Estimates, from a fitted model

# ML-estimated band gap energy [eV]; ML-estimated coefficient of thermal conductivity [W/(m K)]
CuNiC₄O₄ | 2.4, 5.1
Al₀.₀₁Ga₀.₉₉As | 1.4, 24
CuY₂RbS₄ | 2.1, 1.7
Ag₃GeS₄ | 1.9, 0.39
As₂Rh₀.₉Co₀.₁ | 0.9, 11
Cs₂S₀.₉₅Se₀.₀₅O₄ | 6.7, 0.9
NiIrCa₃O₆ | 0.67, 2.8
Bi₂Te₀.₈₂S₂.₁₈ | 0.39, 0.78
La₂Sr₀.₆Co₁.₄Se₂O₃ | 1.4, 2.0
Bi₂Sr₃S₄Se₂ (R3̄m, no. 166) | 1.1, 0.8
AgLu₀.₉₉Ga₀.₀₁Te₂ | 1.2, 0.9
PdTmSb | 0.20, 3.0
Fe₂BAs₃O₁₂ | 3.1, 4.6
AgLa₂CsTe₄ | 1.5, 0.71
Bi₂InTe₄Br (C2/m, no. 12) | 0.63, 0.51
BiMgCaF | 1.1, 2.3
Cs₀.₉Rb₀.₁CuBi₂S₄ (Cmc2₁, no. 36) | 0.9, 0.47
Rb₄Se₃Pb (P4/ncc, no. 130) | 2.0, 0.72
ZnO0.77Te0.23 | 1.7, 4.5
Li₁.₈₈H₀.₁₂O | 6.8, 8
Mg2Ge0.49Si0.51 | 0.75, 4.1
KSm₀.₉Y₀.₁GeSe₄ | 2.2, 0.9
Rb₀.₂Cs₃.₈HgHSe₄O₀.₅ | 1.8, 0.33
Ni₆I₁₃ | 2.0, 2.3